formula	theory	remark	formation energy [eV/atom]
amorphous 48.6PbO–40.9TiO$_2$–10.5Sc$_2$O$_3$ (mol%)	ML-r²SCAN+rVV10	a learned potential made the glass	-2.69
amorphous Al56Hf44 oxynitride with 52% N	ML-r²SCAN+rVV10	a learned potential made the glass	-2.39
amorphous 42.6HfO$_2$–18.3Ta$_2$O$_5$–26TiO$_2$–13ZrO$_2$ (mol%)	ML-r²SCAN+rVV10	a learned potential made the glass	-3.40
amorphous Al$_{29}$C$_{56}$N$_{15}$ (2.736 g/cm3)	ML-r²SCAN+rVV10	a learned potential made the glass	-0.08